Output of a DFT surrogate for materials that may not exist.

Task: estimate the ML-r2SCAN with HSE06 band edges result for a Sr_i center in orthorhombic ordered Sr0.5Ca0.5O in Pnma, orthorhombic (growth conditions most conducive to defect formation) (remark: further charges may be stable).
Answer: formation energy for E_F in the middle of the band gap 3.88 eV

Task: estimate the ML-r2SCAN with HSE06 band edges result for a B_Si center in cubic RuFeTiSi in F-43m, cubic (growth conditions most conducive to defect formation) (remark: further charges may be stable).
Answer: formation energy for E_F in the middle of the band gap 2.27 eV

Task: estimate the ML-r2SCAN with HSE06 band edges result for a Hf_i center in cubic HfSr6O8 in Fm-3m, cubic (growth conditions most conducive to defect formation) (remark: further charges may be stable).
Answer: formation energy for E_F in the middle of the band gap -2.00 eV

Q: What does ML-r2SCAN+rVV10 with HSE06 band edges give for an In_Cd center in tetragonal SnIn2CdAs4 in I-42m, tetragonal (growth conditions most conducive to defect formation) (remark: further charges may be stable)?
A: The formation energy for E_F in the middle of the band gap is -0.29 eV.

Task: estimate the ML-r2SCAN with HSE06 band edges result for a N_O center in hexagonal beryllium oxide in P63mc, hexagonal (growth conditions most conducive to defect formation) (remark: further charges may be stable).
Answer: formation energy for E_F in the middle of the band gap 0.53 eV

Task: estimate the ML-r2SCAN+rVV10 with HSE06 band edges result for a Mn_Zn center in rhombohedral ordered Mg0.875Zn0.125Te0.75Se0.25 in R-3, rhombohedral (growth conditions most conducive to defect formation) (remark: further charges may be stable).
Answer: formation energy for E_F in the middle of the band gap -0.19 eV

Task: estimate the ML-r2SCAN with HSE06 band edges result for a Ti_Si center in tetragonal ZrBa2Si2O8 in P4bm, tetragonal (growth conditions most conducive to defect formation) (remark: further charges may be stable).
Answer: formation energy for E_F in the middle of the band gap 0.85 eV

Q: What does ML-r2SCAN+rVV10 with HSE06 band edges give for a V_Sb center in rhombohedral ScSbSe3 in R3m, rhombohedral (growth conditions most conducive to defect formation) (remark: further charges may be stable)?
A: The formation energy for E_F in the middle of the band gap is -0.99 eV.

Q: What does ML-r2SCAN+rVV10 with HSE06 band edges give for an In_Cd center in monoclinic ordered CdGeAs1.5P0.5 in C2, monoclinic (growth conditions most conducive to defect formation) (remark: further charges may be stable)?
A: The formation energy for E_F in the middle of the band gap is 0.19 eV.

Q: What does an ML model of the study of a defect (r2SCAN, against HSE06's band edges) give for a La_Sr center in orthorhombic TiSrBaO4 in Pnma, orthorhombic (remark: further charges may be stable)?
A: The E_f(defect) at E_F = (E_V + E_C)/2 for the most favorable chemical potentials is -1.45 eV.

Task: estimate the ML-r2SCAN+rVV10 with HSE06 band edges result for a Hf_i center in trigonal hafnium diselenide in P-3m1, trigonal (growth conditions most conducive to defect formation) (remark: further charges may be stable).
Answer: formation energy for E_F in the middle of the band gap -1.09 eV

Task: estimate the ML-r2SCAN with HSE06 band edges result for a Na_Ca center in rhombohedral CaB2HfO6 in R3, rhombohedral (growth conditions most conducive to defect formation) (remark: further charges may be stable).
Answer: formation energy for E_F in the middle of the band gap -0.58 eV

Task: estimate the ML-r2SCAN with HSE06 band edges result for interstitial Li in CaS in Fm-3m (in the growth that favours it most) (remark: further charges may be stable).
Answer: formation energy for E_F in the middle of the band gap -0.31 eV

Q: What does ML-r2SCAN+rVV10 with HSE06 band edges give for a Ho_Ca center in monoclinic CaTe2F10 in C2/c, monoclinic (growth conditions most conducive to defect formation) (remark: further charges may be stable)?
A: The formation energy for E_F in the middle of the band gap is 0.58 eV.

Task: estimate the ML-r2SCAN+rVV10 with HSE06 band edges result for a Se_Ga center in orthorhombic Ga2GeSe4 in Cccm, orthorhombic (growth conditions most conducive to defect formation) (remark: further charges may be stable).
Answer: formation energy for E_F in the middle of the band gap 1.47 eV

Q: What does ML-r2SCAN with HSE06 band edges give for a Vac_Ta center in rhombohedral VTa3Li4S12 in R3, rhombohedral (growth conditions most conducive to defect formation) (remark: further charges may be stable)?
A: The formation energy for E_F in the middle of the band gap is 2.11 eV.

Q: What does ML-r2SCAN with HSE06 band edges give for a V_O center in orthorhombic HfCa2O4 in Pnma, orthorhombic (growth conditions most conducive to defect formation) (remark: further charges may be stable)?
A: The formation energy for E_F in the middle of the band gap is -0.05 eV.

Task: estimate the ML-r2SCAN+rVV10 with HSE06 band edges result for a Zn_Sc center in orthorhombic Sc2TeSe2 in Immm, orthorhombic (growth conditions most conducive to defect formation) (remark: further charges may be stable).
Answer: formation energy for E_F in the middle of the band gap 0.88 eV

Task: estimate the ML model of the study of a defect (r2SCAN, against HSE06's band edges) result for Zr on Y's site in YAl3N4 in Cm (remark: further charges may be stable).
Answer: E_f(defect) at E_F = (E_V + E_C)/2 for the most favorable chemical potentials -1.28 eV

Q: What does an ML model of the study of a defect (r2SCAN+rVV10, against HSE06's band edges) give for vanadium substituting for silicon in tetragonal MgAg2SiTe4 in I-42m, tetragonal (remark: further charges may be stable)?
A: The E_f(defect) at E_F = (E_V + E_C)/2 for the most favorable chemical potentials is 1.03 eV.

Q: What does ML-r2SCAN+rVV10 with HSE06 band edges give for a H_i center in orthorhombic La3SbS6 in Cmc21, orthorhombic (growth conditions most conducive to defect formation) (remark: further charges may be stable)?
A: The formation energy for E_F in the middle of the band gap is 1.02 eV.

Task: estimate the ML model of the study of a defect (r2SCAN, against HSE06's band edges) result for a Li_Zn center in monoclinic ordered Mg0.25Zn0.75O in Cm, monoclinic (remark: further charges may be stable).
Answer: E_f(defect) at E_F = (E_V + E_C)/2 for the most favorable chemical potentials 0.77 eV

Task: estimate the ML model of the study of a defect (r2SCAN+rVV10, against HSE06's band edges) result for a H_i center in orthorhombic calcium bromide in Pnma, orthorhombic (remark: further charges may be stable).
Answer: E_f(defect) at E_F = (E_V + E_C)/2 for the most favorable chemical potentials 2.50 eV

Task: estimate the ML model of the study of a defect (r2SCAN, against HSE06's band edges) result for a V_C center in triclinic C10H12O4 in P-1, triclinic (remark: further charges may be stable).
Answer: E_f(defect) at E_F = (E_V + E_C)/2 for the most favorable chemical potentials 0.46 eV

Task: estimate the ML-r2SCAN+rVV10 with HSE06 band edges result for a Cu_i center in rhombohedral ordered CuBr0.5Cl1.5 in R-3m, rhombohedral (growth conditions most conducive to defect formation) (remark: further charges may be stable).
Answer: formation energy for E_F in the middle of the band gap 0.32 eV

Task: estimate the ML-r2SCAN+rVV10 with HSE06 band edges result for a Hg_Ca center in orthorhombic HgCaSe2 in Pmc21, orthorhombic (growth conditions most conducive to defect formation) (remark: further charges may be stable).
Answer: formation energy for E_F in the middle of the band gap 0.02 eV

Q: What does ML-r2SCAN with HSE06 band edges give for a Cu_i center in hexagonal magnesium cyanamide in P63/mmc, hexagonal (growth conditions most conducive to defect formation) (remark: further charges may be stable)?
A: The formation energy for E_F in the middle of the band gap is 4.01 eV.

Task: estimate the ML model of the study of a defect (r2SCAN, against HSE06's band edges) result for a Ni_Si center in monoclinic ZnCu2SiSe3S in Cm, monoclinic (remark: further charges may be stable).
Answer: E_f(defect) at E_F = (E_V + E_C)/2 for the most favorable chemical potentials 1.15 eV

Task: estimate the ML-r2SCAN with HSE06 band edges result for S on P's site in HgPbP14 in Pnma (in the growth that favours it most) (remark: further charges may be stable).
Answer: formation energy for E_F in the middle of the band gap 0.77 eV

Q: What does ML-r2SCAN+rVV10 with HSE06 band edges give for a N_Se center in rhombohedral gallium selenide in R3m, rhombohedral (growth conditions most conducive to defect formation) (remark: further charges may be stable)?
A: The formation energy for E_F in the middle of the band gap is 1.37 eV.

Q: What does an ML model of the study of a defect (r2SCAN+rVV10, against HSE06's band edges) give for a H_i center in trigonal Sn2Ra2Li2Te5 in P-3m1, trigonal (remark: further charges may be stable)?
A: The E_f(defect) at E_F = (E_V + E_C)/2 for the most favorable chemical potentials is 1.52 eV.

Task: estimate the ML-r2SCAN+rVV10 with HSE06 band edges result for interstitial H in MgGeSb2 in I-42d (in the growth that favours it most) (remark: further charges may be stable).
Answer: formation energy for E_F in the middle of the band gap 1.62 eV